# Surrogate-model predictions for materials that may not exist (not first-principles results)

| Crystal | Functional | Interface energy [J/m²] |
|---|---|---|
| ScPd3 deposited on zinc sulfide (001) | ML-r²SCAN | 0.20 |
| yttrium dicarbide deposited on cadmium selenide (000-1) | ML-r²SCAN | -1.17 |
| dicobalt phosphide deposited on indium phosphide (001) | ML-r²SCAN | 1.07 |
| Rh2Sn on InGaAs2(110) | ML-r²SCAN | 0.46 |
| zirconium deposited on cadmium sulfide (10-10) | ML-r²SCAN | -1.78 |
| iridium deposited on Cd2SeTe (001) | ML-r²SCAN | 1.48 |
| TaRh3 on Ge(110) | ML-r²SCAN | 0.45 |
| ScNi2 deposited on zinc telluride (001) | ML-r²SCAN | 0.37 |
| Ta2Ni deposited on H-terminated diamond (110) | ML-r²SCAN | 1.80 |
| TaCr2 deposited on silicon (001), with interfacial O | ML-r²SCAN | 0.10 |
| dinickel germanide deposited on AlGaAs2 (001) | ML-r²SCAN | 1.16 |
| lanthanum dihydride deposited on Ga2AsP (110) | ML-r²SCAN | -0.56 |